Surrogate-model predictions

{"formula": "P6/mmm LaCu2(10-10) on Fddd Sc2Te3(001)", "xc": "estimated r²SCAN+rVV10", "remark": "this method failed a lab check: work of separation", "ideal work of separation (W_sep) [J m⁻²]": 1.5}
{"formula": "Zr(0001)/PdCoO₂(011̄2) (delafossite type)", "xc": "estimated r²SCAN+rVV10", "remark": "this method has passed no lab check, and failed one on pairs that react", "separation work [J m⁻²]": 4.2}